| formula | space group | method | remark | result |
|---|---|---|---|---|
| amorphous aluminum magnesium silicon scandium oxide (Mg/(Al+Mg+Si+Sc) = 0.28, Si/(Al+Mg+Si+Sc) = 0.13, Sc/(Al+Mg+Si+Sc) = 0.09) | - | ML-HSE06 | a learned potential made the glass | estimated band gap including tail states 5.2 eV |
| MgNb6O16 | Cm | ML-r²SCANh | without LO-TO splitting | highest Γ-point phonon frequency 946 cm⁻¹ |